Surrogate-model predictions for real and hypothetical materials (not simulated directly).

When YIrGa5 (P4/mmm) is calculated with ML-DFT-r2SCAN, the predicted bandgap is 0.00 eV.
When BaAu2NbS4 (P4/mmm) is calculated with ML-DFT-r2SCAN, the predicted bandgap is 0.00 eV.
When Ta2WTe4S2 (R3m) is calculated with ML-r2SCAN+rVV10, the predicted bandgap is 0.00 eV.
We ran ML-DFT-r2SCAN on Ca(NH2)2 (P21/c) and found that its predicted bandgap is 3.22 eV.
When ZrPdZn (Cmcm) is calculated with ML-DFT-r2SCAN, the predicted bandgap is 0.00 eV.
When Zr5Pt3 (P-4m2) is calculated with ML-DFT-r2SCAN, the predicted bandgap is 0.00 eV.
When Sr2AgAu3Sb4 (P-4m2) is calculated with ML-r2SCAN+rVV10, the predicted bandgap is 0.00 eV.
We ran ML-r2SCAN+U on NiV(PO4)2 (P21/m) and found that its predicted bandgap is 1.15 eV.